All values below are estimates from a machine-learned model of what the named method would give, not calculations or measurements. Some random noise has been added.

Turning to an interface holding 0.93 ML of C between Ag(001) and NbSi2(11-21) (C40 structure) (remark: not checked against measurements), the ML-predicted r2SCAN work of adhesion (energy per area to part the interface into relaxed surfaces, leaving the impurity where the energy is lower) amounts to about 0.9 J/m².
For an empty As lattice site and Re occupying one Ga site side by side in In0.5Ga0.5As, with In and Ga in alternate (001) planes (the real alloy is mostly random), the neutral complex binding energy expected from ML-predicted HSE06 is about 0.0 eV.
With the ML-predicted HSE06 functional, the defect-pair binding energy (all species neutral, positive for attraction) for Ge substituting for Mo and a single Mo vacancy side by side in monolayer MoSe2 works out to about 1.4 eV.
For a system consisting of wurtzite ZnO with an interstitial B atom sitting right next to the P-on-Zn substitution, the ML-predicted HSE06 binding energy (cost of moving the two defects far apart, all species neutral) is 1.65 eV.
With the ML-predicted HSE06 functional, the pair binding energy for As occupying one O site in the first coordination shell of the Pd_i defect in SiO2 (P3221) (remark: all defects neutral) works out to 4.5 eV.
The ML-predicted r2SCAN+rVV10 relaxed interfacial work of separation for the CuZn(110)/ZrN(001) (rock salt structure) junction incorporating 4.2 Cl atoms per square nanometre (remark: this method has passed no lab check, and failed one on pairs that react) is 0.6 J/m2.
Method: ML-predicted r2SCAN; property: relaxed separation work (lower of the values for leaving the impurity on the film or on the substrate); structure: NiAl(110) bonded to α-MoB-type WB(112) with an amount of Mn equivalent to 0.45 ML in between (remark: not checked against measurements); value: 3.3 J/m².
Using ML-predicted HSE06, we find that the neutral-pair binding energy (positive when the pair is more stable than its separate neutral parts) for SiGe, ordered as zinc blende (the real alloy is random) with the S interstitial sitting right next to Ga substituting for Ge is 0.6 eV.
If you need the impurity-modified work of separation for the K(110)/FeB-type TiSi(001) stack with C at 1.29 monolayer coverage between the layers (remark: this method has passed no lab check, and failed one on pairs that react), ML-predicted r2SCAN+rVV10 gives 1.2 J/m2.
With the ML-predicted HSE06 functional, the incremental interstitial binding energy for the vacancy-centred Sb2V cluster in Si with one Ag atom in an interstitial position attached (remark: all defects neutral) works out to 3.60 eV.
Going by ML-predicted r2SCAN, the best-site segregation energy for the V4As3/Si(111) heterointerface hosting the Ti_i defect (remark: an idealized interface) should be -2.04 eV.
Note on a film of Ta(110) on Ti-ended Ti5Si3(0001) (Mn5Si3 structure) with C at a coverage of 0.89 ML at the interface (remark: not checked against measurements): relaxed work of separation with ML-predicted r2SCAN is 3.6 J/m².
